Note: every value here is a machine-learned estimate of the named method's result; none was calculated or measured. Some random noise has been added.

In surrogate HSE06, the pair binding energy for neutral pair from neutral constituents (isolated defects minus complex) associated with Br at the Si position next to Y at the Si position in zinc-blende SiGe (an ordered alloy) is about 1.63 eV.
The table lists the surrogate HSE06 Eb (neutral pair from neutral constituents, isolated defects minus complex) for the selenium-sulfur pair (Se_O–Sᵢ) in anatase titania as 0.8 eV.
Within the surrogate HSE06 approximation, the binding energy Eb (neutral defects, positive if bound) for the S_C-Re_C associate in C (Fd-3m) takes the value 4.44 eV.
Result for the Ba(N)-Au(i) complex in sinoite (N2OSi2), surrogate HSE06 level, complex binding energy for neutral pair from neutral constituents (positive = bound): about 2.3 eV.
